A fitted model's guesses for known or invented materials.

1. amorphous La69Ag22Nb9 oxide: ML-DFT (r2SCAN) (remark: a learned potential made the glass) zero-frequency dielectric constant 25.0
2. non-crystalline Al$_{0.49}$Zr$_{0.28}$Si$_{0.19}$Hf$_{0.04}$O$_x$: ML-DFT (r2SCAN) (remark: a learned potential made the glass) zero-frequency dielectric constant 11.4
3. non-crystalline indium aluminum gallium oxide (Al/(In+Al+Ga) = 0.27, Ga/(In+Al+Ga) = 0.23): ML-DFT (r2SCAN) (remark: a learned potential made the glass) zero-frequency dielectric constant 13.0
4. non-crystalline In–Sn–Se–S (17 at.% In, 16 at.% Sn, 58 at.% Se and 9 at.% S): ML-DFT (r2SCAN) (remark: a learned potential made the glass) zero-frequency dielectric constant 19.3